| compound | space group | functional | C44 [GPa] |
|---|---|---|---|
| Ba₂Re₃Ge₄Pd₂Au₃ | Cmmm, No. 65 | ML-r2SCAN | 36.1 |
| BaSc₄Ir₅ | P4/mmm, No. 123 | ML-r2SCAN | 51.8 |
| Ga₃NiB₇ | P3̄1m, No. 162 | ML-r2SCAN | 38.8 |
| Y3TaPdRu7 | P4/mmm | ML-r2SCAN | 71.4 |
| Sc2Ta5Fe3Mo | Amm2 | ML-r2SCAN | 62.9 |
| ZrB₁₂C₂ | Imma, No. 74 | ML-r2SCAN | 195.7 |
| ZnSiSbAs | R3m, No. 160 | ML-r²SCAN+rVV10 | 31.2 |
| CaAu₇ | I4/mmm, No. 139 | ML-r2SCAN | 20.7 |
| C₁₄H₂₀Cl₂N₂Na₂O₇Se₂ | C2, No. 5 | ML-r²SCAN+rVV10 | 7.7 |
| Sr₃AuCu₄ | Pmmn, No. 59 | ML-r2SCAN | 19.8 |
| Y₃MoSe₄ | Pmm2, No. 25 | ML-r2SCAN | 41.4 |
| SrNiRuB₂ | I4̄m2, No. 119 | ML-r2SCAN | 38.3 |